ML-r2SCAN+rVV10 with HSE06 band edges gives palladium(111)/h-BN monolayer (remark: this method failed a lab check) a barrier height ΦBn of 3.26 eV.

ML-r2SCAN+rVV10 with HSE06 band edges gives niobium nitride (100)/germanium monosulfide monolayer (remark: this method failed a lab check) a barrier height ΦBn of 0.57 eV.

ML-r2SCAN+rVV10 with HSE06 band edges gives monolayer GaSe on PdTe2 (remark: this method failed a lab check) a barrier height ΦBn of 1.32 eV.

ML-r2SCAN+rVV10 with HSE06 band edges gives zirconium silicon sulfide/molybdenum diselenide monolayer (remark: this method failed a lab check) a barrier height ΦBn of 1.06 eV.

ML-r2SCAN+rVV10 with HSE06 band edges predicts that 1T-TaS2/titanium trisulfide monolayer (remark: this method failed a lab check) has a barrier height ΦBn of 0.59 eV.

ML-r2SCAN+rVV10 with HSE06 band edges predicts that tantalum(100)/germanium selenide monolayer (remark: this method failed a lab check) has a barrier height ΦBn of 1.03 eV.

ML-r2SCAN+rVV10 with HSE06 band edges predicts that monolayer BiOBr on Rh(110) (remark: this method failed a lab check) has a barrier height ΦBn of -0.42 eV.

ML-r2SCAN+rVV10 with HSE06 band edges predicts that monolayer ZrS2 on HfSiS (remark: this method failed a lab check) has a barrier height ΦBn of 0.26 eV.

ML-r2SCAN+rVV10 with HSE06 band edges predicts that niobium diselenide/WSi2N4 monolayer (remark: this method failed a lab check) has a barrier height ΦBn of 2.36 eV.

ML-r2SCAN+rVV10 with HSE06 band edges predicts that yttrium(0001)/zirconium trisulfide monolayer (remark: this method failed a lab check) has a barrier height ΦBn of -0.05 eV.

ML-r2SCAN+rVV10 with HSE06 band edges predicts that cadmium(0001)/tin disulfide monolayer (remark: this method failed a lab check) has a barrier height ΦBn of 0.12 eV.

ML-r2SCAN+rVV10 with HSE06 band edges predicts that gold(110)/hafnium diselenide monolayer (remark: this method failed a lab check) has a barrier height ΦBn of 0.23 eV.